Estimates, from a fitted model

# ML-estimated out-of-plane lattice constant [Å]; ML-estimated total thermal conductivity [W/(m K)]; ML-estimated Vickers hardness H_V [GPa]; ML-estimated bulk modulus [GPa]
LuFe₀.₈Mn₀.₂O₃ (space group P6₃cm, No. 185): 12.27 4.8 11 171
Rb2SnGe3S9 (space group P-3c1): 11.23 0.9 1.6 23.8
Gd₀.₉Ho₀.₁ (space group R-3m, No. 166): 9.37 6.0 0.72 37.8
LaVSO (space group P4/nmm): 9.43 3.2 4.7 91
Sm2Cu2Y (space group P4/mbm): 5.64 7.4 2.1 51
MnBi₀.₃₉Sb₁.₆₁Te₄ (space group R-3m, No. 166): 44.93 1.1 0.8 32.4
YbCuP (space group P6₃/mmc, No. 194): 7.99 4.5 5.1 94
Nd₃Mo(ClO₂)₃ (space group P6₃/m, No. 176): 5.53 1.6 4.3 97